Rough figures, taken from calculations and perturbed at random.

If you need the binding energy (positive if bound) for neutral defects for the complex formed by a Hf-on-Si substitution and an O-on-N substitution in beta-silicon nitride (P6_3/m, no. 176) (remark: the host may rearrange around O_N(0)), approximate DFT-HSE06 gives 0.76 eV.
With the approximate r2SCAN+rVV10 with HSE06 band edges functional, the VBO (film − the substrate) for Rb2Te(110) [Fm-3m] covered by LaYO3(001) [Pnma] works out to about -0.77 eV.
We report the approximate r2SCAN+rVV10 with HSE06 band edges CBO (film − the substrate) for Ba2ZrS4(001) [I4/mmm] covered by HfO2(001) [Pbca] as 3.2 eV.
The approximate DFT-r2SCAN value of the dopant energy at the interface relative to that in bulk GaSb for the InAs/GaSb(001) heterojunction with an interfacial Sc_Ga defect (1.33×10¹⁴ atoms/cm²) is -0.13 eV.
The short answer is that the approximate DFT-HSE06 change in the band offsets of In0.25Ga0.75As relative to GaAs for Al incorporated on Ga or In sites at the In0.25Ga0.75As/GaAs(001) heterojunction interface (1.56×10¹⁴ atoms/cm²) is 0.0 eV.
Within the approximate DFT-r2SCAN approximation, the Gibbs energy of GB segregation for indium in molybdenum at 750 K takes the value about -0.88 eV.
[approximate DFT-r2SCAN] The maximum E_saddle among steps that move the dopant for vacancy-mediated Zr diffusion on the Ga sublattice in gallium nitride (GaN) (P6_3mc, no. 186, wurtzite, charge state -2) is about 0.73 eV.
The value we adopt for the approximate r2SCAN+rVV10 with HSE06 band edges CBO (top layer − the bottom layer) of a GaS/BiTeBr van der Waals heterostructure is 1.67 eV.
At the approximate HSE06 + spin-orbit coupling level, the dopant segregation energy referenced to the bulk for sample 1 of the contact of amorphous Ti0.50(Si,Ge)0.50 on Si0.5Ge0.5 with Ge replaced by Ga at plane 4, site 3 (2 Ge and 2 Si neighbours) is -0.31 eV.
The predicted CBO (top layer − the bottom layer) for a PtSTe/PtTeSe van der Waals heterostructure, using approximate r2SCAN+rVV10 with HSE06 band edges, is 0.57 eV.
Q: What is the approximate PBE0 double acceptor level (2-/-) above E_v for the complex formed by a N-on-O substitution and a N-on-O substitution in periclase (magnesium oxide)? A: about 3.85 eV.
For the shift in the Schottky barrier for electrons of the S-for-Ge substitution at plane 3, site 5 (2 Ge + 2 Si coordination) in wide sample 7 of the a-Ti0.50(Si,Ge)0.50-on-Si0.5Ge0.5 contact, approximate r2SCAN (VASP, relaxed) yields -0.1 eV.
In this work, the solute segregation energy ΔE_seg referenced to a bulk-like site in Si for Tl in place of Ge or Si at the interface of Si0.5Ge0.5 on Si(111) (1.95×10¹⁴ per cm²) (remark: the alloy is an ordered stand-in) at the approximate DFT-HSE06 level is about -0.36 eV.
Next is a Σ5(310) grain boundary in Ir with S for its roomy atom, where approximate r2SCAN (VASP, on a learned potential's structure, cutoff ev: 450, mesh ang: 32) puts the segregation energy normalised per defect at about -2.14 eV.
For the 1L-MoSe2/Tl(10-10) interface (remark: this method failed a lab check: a barrier's change between two contacts, against spectra), the approximate r2SCAN+rVV10 with HSE06 band edges barrier height Φ_Bp is 1.39 eV.
As for As migration by the interstitial mechanism in ZnO (P63mc, wurtzite, charge +3) (remark: In r2SCAN a form with the displaced host atom further from the guest, or the host further rearranged, lies up to 0.4 eV below the lowest compact form), the E_m in the (0 0 1) plane with approximate DFT-r2SCAN comes out at 1.4 eV.
Within the approximate DFT-HSE06 approximation, the binding energy (positive if bound) for neutral defects for the complex formed by a N-on-O substitution and an O vacancy defect in cuprite (copper(I) oxide) takes the value -0.42 eV.
